formula	functional	unrelaxed W<sub>sep</sub> [J/m2]
monolayer PtTe2 on VN(100)	ML-r2SCAN+rVV10	0.69